Estimated by a model fitted to DFT

SnO2 (P42/mnm), mobile interstitial Si in charge state +2, rutile; estimated r2SCAN; energy barrier for diffusion (excluding formation): 1.04 eV
β-Ga2O3, Mo at a site normally held by Ga next to the Y_Ga substitutional defect; ML-predicted HSE06; binding energy (positive if they attract) (Mo_Ga(+2) + Y_Ga(0) → Mo_Ga–Y_Ga(+2)): 0.03 eV
4H-SiC (P63mc), Mg_Si substitutional defect adjacent to Ag at a site normally held by Si; ML-HSE06; fixed-charge binding energy (q = -3): -0.53 eV
HfO2 (P21/c), Fe_i carrying total charge +2, monoclinic; estimated HSE06; migration energy: 3.29 eV
rutile GeO2 (P42/mnm), Hf_Ge substitutional defect adjacent to the Ga_Ge substitutional defect; estimated HSE06; binding energy associated with Ga_Ge(-1) + Hf_Ge(0) → Ga_Ge–Hf_Ge(-1): 0.04 eV
Hf0.5Zr0.5O2 in hafnia's polar orthorhombic form, with Hf and Zr in alternate (001) planes, first-neighbour pair formed by Ta at a site normally held by Zr and an interstitial H atom; ML-estimated HSE06 (remark: shallow levels aren't counted); E(-3/-4) − E_VBM: 5.41 eV
diamond cubic Si, Cr at an interstitial site and La at a site normally held by Si side by side; estimated HSE06 (remark: shallow levels aren't counted); +2/+1 thermodynamic level (from VBM): 0.23 eV
bixbyite Sc2O3, La on the Sc sublattice with the Al-on-Sc substitution as its nearest neighbour; estimated HSE06; binding energy (positive if they attract) (between neutral defects): 0.39 eV
monoclinic ZrO2, complex of Sc in place of one Zr atom and a Ni atom at an interstitial site; surrogate HSE06; energy gain upon Sc_Zr(0) + Ni_i(+3) → Sc_Zr–Ni_i(+3): 0.65 eV
MgO (Fm-3m), Cl interstitial in charge state +1, rock-salt; ML-estimated r2SCAN; migration barrier: 1.47 eV
wurtzite GaN, Ge substituting for Ga next to an interstitial Be atom; surrogate HSE06; binding energy evaluated at the conduction band's bottom: 0 eV
zinc-blende ZnS, Cl_S-Li_Zn complex; estimated HSE06; binding energy (positive if they attract) (between neutral defects): 4.22 eV